A fitted model's guesses for real and hypothetical materials

With ML-DFT (r2SCAN), we obtain for Sr8Ca7PdO16 [Cmcm] a hole mass of 5 m_e.
With ML-r²SCAN+U+rVV10, we obtain for Rb₂CdVBr₆ [P1] a hole mass of 10 m_e.
Calculations on AcSI [P4/nmm] with ML-r²SCAN+rVV10 yield a hole mass of 1.1 m_e.
Calculations on ScCr₃InO₁₂ [Pc] with ML-DFT (r2SCAN) yield a hole mass of 11 m_e.